Approximate values: calculated results with some random noise added.

For a system consisting of migration of the As(N)–V(N) pair in aluminum nitride (P6_3mc, hexagonal, wurtzite, q=+1), the approximate DFT-r2SCAN max. E_TS over solute jumps is about 3.28 eV.
With the approximate DFT-r2SCAN functional, the E_bind (positive = bound) for (Ge(La)–H(i))^-2 formed from Ge(La)^-1 + H(i)^-1 for Ge on La's site next to interstitial H in hexagonal La2O3 (P-3m1) (remark: the host may rearrange around Ge_La–H_i(-2)) works out to 0.04 eV.
Based on approximate DFT-r2SCAN, the E(0/−1) - E_VBM for the (P(Si)–V(Si)) defect complex in 4H-silicon carbide (P6_3mc, hexagonal) (remark: P_Si–v_Si can rearrange into a lower defect) is estimated at 1.0 eV.
The approximate DFT-HSE06 result for the E(impurity in Si0.5Ge0.5) − E(impurity in Si) of gallium substituted for germanium or silicon at the interface of Si0.5Ge0.5 grown on Si(110) (sheet concentration of 1.19×10¹⁴ atoms/cm²) (remark: the alloy is an ordered stand-in) is -0.36 eV.
Density functional theory with approximate DFT-HSE06 puts the E_bind (positive = bound) for (Mg(Al)–N(O))^+1 formed from Mg(Al)^-1 + N(O)^+2 for Mg on Al's site next to N on O's site in θ-Al2O3 (C2/m) at 1.62 eV.
This section concerns a Σ7(123) tungsten grain boundary containing an interstitial hydrogen impurity at site 2, whose average segregation energy per defect in approximate r²SCAN (VASP, on a learned potential's structure, coarse mesh, grain ang: 16, relaxed ang: 12) is about -0.90 eV.
With approximate HSE06+SOC, the conduction band offset of MgS0.5625Te0.4375 with respect to MgSe for the MgSe–MgTe0.4375S0.5625 heterointerface on a (001) InP substrate is 0.06 eV.
The E_bind (positive = bound) for (Si(In)–O(i))^+2 formed from Si(In)^+1 + O(i)^+1 for the (Si(In)–O(i)) defect complex in bixbyite indium(III) oxide (Ia-3, cubic), according to approximate DFT-r2SCAN, is 0.38 eV.
